Surrogate-model predictions for real and hypothetical materials (not simulated directly)

Dy2O6Se (I41/acd, #142) | ML-HSE06 | electronic permittivity 3.55
Ho2O2Se (P-3m1) | ML-r2SCAN | electronic permittivity 5.14